ML estimates for materials that may not exist (not simulated directly):

ML-r²SCAN on a learned potential's paths run on GdNiGe [Pnma, no. 62], Ge hopping between interstitial positions, path: the easiest finished: migration energy barrier = 0.7 eV
ML-HSE06 on a learned potential's paths run on AlGaSe2 [I-42d], Al migration by the interstitial mechanism, charge: 1, path: the easiest finished: migration energy barrier = 0.8 eV
ML-r²SCAN on a learned potential's paths run on LuPt4As2 [P42/mnm, no. 136], Pt hopping between interstitial positions, path: the easiest finished: migration energy barrier = 0.8 eV
ML-r²SCAN on a learned potential's paths run on Rh [P63/mmc, no. 194], Rh hopping between interstitial positions, path: the easiest finished: migration energy barrier = 0.4 eV
ML-r²SCAN on a learned potential's paths run on B3N [Pm-3m, no. 221], B hopping between interstitial positions, ion charge: 1, path: the easiest finished: migration energy barrier = 0.6 eV
ML-r²SCAN on a learned potential's paths run on F4O5 [P4/nmm], O migration by the vacancy mechanism, path: the easiest finished: migration energy barrier = 0.5 eV
ML-HSE06 on a learned potential's paths run on NiZrO3 [R-3], Ni migration by the interstitial mechanism, charge: 2, path: the easiest finished: migration energy barrier = 2.3 eV
ML-r²SCAN on a learned potential's paths run on TiVO3 [R3c, no. 161], v(V) migration, ion charge: 2, path: the easiest finished: migration energy barrier = 1.8 eV
ML-HSE06 on a learned potential's paths run on FrMnAs [P4/nmm, no. 129], As hopping between interstitial positions, path: the easiest finished: migration energy barrier = 0.7 eV
ML-r²SCAN+rVV10 on a learned potential's paths run on Pt5KTe12 [C2/m, no. 12], V(Te) migration, path: the easiest finished: migration energy barrier = 1.6 eV
ML-r²SCAN on a learned potential's paths run on Rb3YSb2O6 [P-3m1, no. 164], V(Y) migration, ion charge: 2, path: the easiest finished: migration energy barrier = 2.5 eV
ML-r²SCAN+rVV10 on a learned potential's paths run on LiBiGeS4 [P4/nnc], Ge migration by the vacancy mechanism, charge: 2, path: the easiest finished: migration energy barrier = 1.1 eV
ML-r²SCAN on a learned potential's paths run on In3ScO6 [Ia-3, no. 206], V(O) migration, ion charge: -2, path: the easiest finished: migration energy barrier = 0.9 eV
ML-r²SCAN on a learned potential's paths run on CaAl2O4 [Pnma, no. 62], V(O) migration, ion charge: -2, path: the easiest finished: migration energy barrier = 0.9 eV
ML-r²SCAN on a learned potential's paths run on Li2TlCoO4 [I-42m, no. 121], V(Li) migration, ion charge: 3, path: the easiest finished: migration energy barrier = 0.8 eV
ML-HSE06 on a learned potential's paths run on Sr3ScRhO6 [R-3c, no. 167], V(Sr) migration, ion charge: 2, path: the easiest finished: migration energy barrier = 1.7 eV